tetragonal SrCs<sub>2</sub>P<sub>4</sub>O<sub>12</sub> in I-4, no. 82 / ML-DFT-r2SCAN (remark: without LO-TO splitting) / highest phonon wavenumber at q = 0 (without LO–TO splitting) 1247 1/cm
tetragonal Pd<sub>2</sub>IrSc<sub>8</sub> in I4/m, no. 87 / ML-DFT-r2SCAN / plasma frequency 1.80 eV
IrOs on top of amorphous HfO<sub>2</sub> / ML-DFT-r2SCAN (remark: a learned potential made the glass; this method failed a lab check) / WF_eff 4.55 eV
Au<sub>31</sub>P<sub>10</sub>Ti<sub>59</sub> glass / ML-DFT-r2SCAN (remark: a learned potential made the glass) / mass density (ρ) 9.41 g/cm3
AgAlO2 in P63/mmc, Sr on Ag's site / ML-r2SCAN with HSE06 band edges (remark: further charges may be stable) / (+1/0) level relative to the valence band maximum 2.75 eV
1L-ZrSe<sub>3</sub>/Tl(0001) / ML-r2SCAN+rVV10 / unrelaxed work of separation W<sub>sep</sub> 0.90 J/m²
silver (Ag), isolated Bi solute atom / ML-DFT-r2SCAN / solution enthalpy referenced to the pure solute element 0.58 eV
triclinic CsTe<sub>2</sub>S<sub>4</sub>(10-1) slab in P1, no. 1 / ML-r2SCAN+rVV10 / ionization potential (IP) 4.88 eV
cubic ordered Zr<sub>0.5</sub>Ti<sub>0.5</sub>W<sub>2</sub>(110) slab in F-43m, no. 216 / ML-RPBE / E<sub>ads</sub>(C) from RPBE 0.12 eV
orthorhombic GaInRh(111) slab in Pnma, no. 62 / ML-BEEF-vdW, on RPBE's structures / ΔE<sub>ads</sub> of H* (DFT, BEEF-vdW) -0.13 eV
P4/nmm PbBrF(001) on R-3m TlSbTe2(10-14) / ML-r2SCAN+rVV10 (remark: this method failed a lab check) / work of separation per unit area 0.27 J/m²
monoclinic Ni<sub>5</sub>Ge<sub>3</sub>(100) on a tetragonal ZrH<sub>2</sub>(101) substrate / ML-r2SCAN+rVV10 (remark: this method failed a lab check) / work of separation per unit area 2.90 J/m²